At the ML-DFT (r2SCAN) level, Ca2CdMg3NiS7 (Pbcn) shows an electron effective mass m* of 4.7 m_0.

According to ML-DFT (r2SCAN), the (010) facet of Be2K2O3 (P2_1/c) has a γ_surf of 0.56 J m⁻².

According to ML-DFT (r2SCAN), the (10-12) surface of PrNa2P2 (P-3m1) has a γ_surf of 0.50 J m⁻².

According to an ML model of a learned potential, glassy Si35.9Mg1.9O39.2N23 has a mass density (ρ) of 2.61 g/cm^3.

At the ML model of the study of a defect (r2SCAN, against HSE06's band edges) level, an O-for-P substitution (O_P) in beryllium diphosphide (C2/c) (remark: further charges may be stable) shows a defect formation energy for a midgap Fermi level, minimized over the allowed atomic chemical potentials of 3.47 eV.

At the ML-r2SCAN+rVV10 with HSE06 band edges level, KSmS2(10-14) covered by HfN(100) (remark: this method failed a lab check; 4f levels left out) shows an Ec − EF at the interface of 0.17 eV.

According to ML-r2SCAN+rVV10, Sn2O (P4/nmm) has a ΔHf of -0.79 eV atom⁻¹.

At the ML-hybrid DFT (HSE06) level, the (010) facet of orthorhombic perovskite potassium manganese fluoride (Pnma) (from the bulk band edges) shows a VBM depth below vacuum of 5.66 eV.

According to ML-r2SCAN+rVV10, C12H9BrCl3NO (P-1) has a valence-band hole effective mass of 8.2 m_0.

At the ML-DFT (r2SCAN) level, P in dilute solid solution in gold (Fm-3m) shows an enthalpy of solution from the pure element of 1.44 eV.

At the ML-r2SCAN+rVV10 level, the (111) facet of Sb2ThV (Pnma) shows a workfunction of 3.97 eV.

According to ML-hybrid DFT (HSE06), AgSr6O6F (R-3) has an estimated energy gap of 3.76 eV.

At the ML-r2SCAN+U level, Ca3Mn2O6 (I4/mmm) shows an electron effective mass m* of 1.06 m_0.

According to ML-DFT (r2SCAN), As2Pd4SbSr (P4/mmm) has an estimated energy gap of 0.00 eV.

According to ML-r2SCAN+rVV10 with HSE06 band edges, monolayer ZrS2 on Ta(100) (remark: this method failed a lab check) has an Ec − EF at the interface of 0.66 eV.

At the ML-DFT (r2SCAN) level, Ge in dilute solid solution in aluminum (Fm-3m) shows an enthalpy of solution from the pure element of 0.68 eV.